# Output of a DFT surrogate for known or invented materials

a-SiO2/crystalline Mo3AlC4 interface | ML-r2SCAN (remark: a learned potential made the glass) | unrelaxed work of separation 0.9 J/m²